1. NiAl(110) deposited on HfSi(210): ML-r2SCAN+rVV10 (remark: this method failed a lab check) work of adhesion (capped at twice the metal surface energy) 2.9 J/m^2
2. Nb(110) deposited on Ru-terminated RuSi(111): ML-r2SCAN+rVV10 (remark: this method failed a lab check) work of adhesion (capped at twice the metal surface energy) 4.3 J/m^2
3. Ag(001) deposited on MgF2(101): ML-r2SCAN+rVV10 (remark: this method failed a lab check) work of adhesion (capped at twice the metal surface energy) 0.46 J/m^2
4. Fe(110) on Ga-ended Ti2GaC(0001) (211 MAX structure): ML-r2SCAN+rVV10 (remark: this method failed a lab check) work of adhesion (capped at twice the metal surface energy) 3.9 J/m^2
5. Pt(001) deposited on NbN(110): ML-r2SCAN+rVV10 (remark: this method failed a lab check) work of adhesion (capped at twice the metal surface energy) 4.1 J/m^2
6. Re(0001) on ZnO(11−20) (wurtzite structure): ML-r2SCAN+rVV10 (remark: this method failed a lab check) work of adhesion (capped at twice the metal surface energy) 1.9 J/m^2
7. Pd(001) deposited on TiSi(210): ML-r2SCAN+rVV10 (remark: this method failed a lab check) work of adhesion (capped at twice the metal surface energy) 4.2 J/m^2
8. Pb(001) deposited on CdF2(111): ML-r2SCAN+rVV10 (remark: this method failed a lab check) work of adhesion (capped at twice the metal surface energy) 0.44 J/m^2
9. Cu3Au(111) deposited on SrF2(110): ML-r2SCAN+rVV10 (remark: this method failed a lab check) work of adhesion (capped at twice the metal surface energy) 0.47 J/m^2
10. Co(0001) deposited on PdSi(111): ML-r2SCAN+rVV10 (remark: this method failed a lab check) work of adhesion (capped at twice the metal surface energy) 3.3 J/m^2
11. Ir(001) deposited on W2C(111): ML-r2SCAN+rVV10 (remark: this method failed a lab check) work of adhesion (capped at twice the metal surface energy) 4.8 J/m^2
12. Ce(001) deposited on corundum-structured Al2O3(0001): ML-r2SCAN+rVV10 (remark: this method failed a lab check) work of adhesion (capped at twice the metal surface energy) 1.6 J/m^2
13. Rh(001) on TiSi2(111) (C54 structure): ML-r2SCAN+rVV10 (remark: this method failed a lab check) work of adhesion (capped at twice the metal surface energy) 5 J/m^2
14. Ir(001) deposited on Sr-terminated SrMoO3(001): ML-r2SCAN+rVV10 (remark: this method failed a lab check) work of adhesion (capped at twice the metal surface energy) 2.0 J/m^2
15. Pt(111) deposited on Nb2C(01−12): ML-r2SCAN+rVV10 (remark: this method failed a lab check) work of adhesion (capped at twice the metal surface energy) 4.3 J/m^2
16. Ta(110) deposited on Ta2O5(111): ML-r2SCAN+rVV10 (remark: this method failed a lab check) work of adhesion (capped at twice the metal surface energy) 2.4 J/m^2
17. Al(111) deposited on Li2CO3(001): ML-r2SCAN+rVV10 (remark: this method failed a lab check) work of adhesion (capped at twice the metal surface energy) 0.32 J/m^2
18. W(110) deposited on C49-structured TiSi2(010): ML-r2SCAN+rVV10 (remark: this method failed a lab check) work of adhesion (capped at twice the metal surface energy) 4.4 J/m^2
19. Zn(0001) deposited on brookite-structured TiO2(001): ML-r2SCAN+rVV10 (remark: this method failed a lab check) work of adhesion (capped at twice the metal surface energy) 0.6 J/m^2
20. Mo(110) on WC-ended W2C(110) (ζ-Fe2N structure): ML-r2SCAN+rVV10 (remark: this method failed a lab check) work of adhesion (capped at twice the metal surface energy) 5 J/m^2
21. Bi(0001) on OsO2(101) (rutile structure): ML-r2SCAN+rVV10 (remark: this method failed a lab check) work of adhesion (capped at twice the metal surface energy) 0.6 J/m^2
22. CoAl(110) deposited on Al2SiO5(001): ML-r2SCAN+rVV10 (remark: this method failed a lab check) work of adhesion (capped at twice the metal surface energy) 1.0 J/m^2
23. Sr(111) on LiYF4(112) (scheelite structure): ML-r2SCAN+rVV10 (remark: this method failed a lab check) work of adhesion (capped at twice the metal surface energy) 0.5 J/m^2
24. In(101) deposited on Li2CO3(001): ML-r2SCAN+rVV10 (remark: this method failed a lab check) work of adhesion (capped at twice the metal surface energy) 0.29 J/m^2